# Neural-network predictions for possibly hypothetical materials

ML-r2SCAN+rVV10 predicts that molybdenum diselenide monolayer supported on thallium(0001) has a work per unit area to rigidly separate the interface of 0.48 J/m^2.
ML-r²SCAN predicts that Li₄Sr₄Sb₃As (space group P1, No. 1) (evaluated at temperature T = 300 K) has a lattice thermal conductivity κ_l in the absence of isotopic disorder of 1.94 W/m·K.
ML-r²SCAN gives SrCdSb₂ (space group P4/nmm, No. 129) a heat of formation of -0.71 eV per atom.
ML-HSE06 gives SrCd₂Te₂O₇ (space group R3m, No. 160) a predicted energy band gap of 3.60 eV.